Estimated by a model fitted to DFT

1. wurtzite GaN [P63mc], Hf substituting for Ga immediately neighbouring the C-on-N substitution: ML-HSE06 (remark: shallow levels aren't counted) position of the +1/0 level above the VBM 0.32 eV